Compound	Functional	Remark	ΔEf [eV atom⁻¹]
SiMgOxNy glass (Si:Mg = 58:42, O:N = 68:32)	ML-r2SCAN meta-GGA	a learned potential made the glass	-2.28
Ge41Sb39Se14Si6 glass	ML-r2SCAN+D3	a learned potential made the glass	0.01
amorphous Sc50Se39Al11 oxide	ML-r2SCAN meta-GGA	a learned potential made the glass	-2.64
SiMgOxNy glass (Si:Mg = 74:26, O:N = 79:21)	ML-r2SCAN meta-GGA	a learned potential made the glass	-2.47